This document contains no calculations or measurements, only machine-learned estimates of what each named method would give. Some random noise has been added.

Surrogate hybrid DFT (HSE06) puts the binding energy Eb for neutral pair from neutral constituents (energy released on pairing) for a phosphorus atom occupying a tungsten lattice site neighboring a tellurium atom occupying a sulfur lattice site in 2H-tungsten disulphide at 0.77 eV.
Checked the surrogate hybrid DFT (HSE06) Eb (neutral defects, isolated defects minus complex) for a Mo–As defect pair (Moᵢ–As_{Al}) in AlN (aluminum nitride) and got 1.36 eV.
Modelling substitutional As on the O site complexed with interstitial Pd in cubic yttrium oxide with surrogate hybrid DFT (HSE06), one finds that the E_bind for neutral pair from neutral constituents (positive if bound) is about 4.17 eV.
Density functional theory with surrogate hybrid DFT (HSE06) puts the binding energy (positive if they attract) (between neutral defects) for a bismuth-for-oxygen substitution paired with a nickel-for-aluminum substitution in rhombohedral perovskite AlLaO₃ at 2.7 eV.
Result for Sb on C's site next to interstitial Ti in 3C-SiC (F-43m), surrogate hybrid DFT (HSE06) level, binding energy Eb (positive = bound) for neutral pair from neutral constituents: about 0.1 eV.
Within surrogate hybrid DFT (HSE06), the E_bind for neutral defects (> 0 is attractive) for a Si-site vacancy next to a Cl atom occupying an O lattice site in hafnon (HfSiO4) comes to 7.0 eV.
Checked the surrogate hybrid DFT (HSE06) pair binding energy (energy cost of separating the pair) for neutral pair from neutral constituents for Cl on Te's site next to Zr on Zn's site in ZnTe (F-43m) and got 0.8 eV.
For a system consisting of a sodium–gold defect pair (Na(i)–Au(i)) in ZnTe, the surrogate hybrid DFT (HSE06) pairing energy (neutral defects, positive = bound) is about 1.17 eV.
